Ag(001) in contact with ScPO₄(100) (zircon structure); ML-r2SCAN+rVV10 (remark: this method failed a lab check); work of separation 0.56 J/m²
WN/CdSe(101̄0) metal-semiconductor junction; ML-DFT (r2SCAN); interface energy -0.64 J/m²
HgGdFrSe₃ (Cmcm, No. 63); ML-r2SCAN+rVV10; hole mass 0.83 m_e
Zr₆C₅As₂ (P3m1, No. 156); ML-DFT (r2SCAN); plasma frequency 3.38 eV
Al₂AgS₃I (Cm, No. 8); ML-r2SCAN+rVV10; energy of formation -0.93 eV per atom
Al2SiTe (I-42d), B on Si's site, in the growth that favours it most; ML-r2SCAN+rVV10 with HSE06 band edges (remark: further charges may be stable); formation energy with Fermi level in mid gap 0.82 eV
Mg2TeO (I-42d), interstitial O; ML-r2SCAN+rVV10 with HSE06 band edges (remark: further charges may be stable); transition level above valence band (+1/0) 0.40 eV
K6TaNb17O48 (C2/m), (010) surface; ML-DFT (r2SCAN); surface energy 0.82 J/m²